compound  space group  method  static dielectric constant ε_0
Sc₂ZrTaN₅ (scandium zirconium tantalum nitride)  No. 2  ML-r²SCAN  65
Rb3MnH5  I4/mcm  ML-r2SCAN and HSE06  8
NaBa₄La₂B₈O₁₈IBr₂  No. 102  ML-r²SCAN  10
CsAcTa₂O₇ (cesium actinium tantalum oxide)  No. 166  ML-r2SCANh  44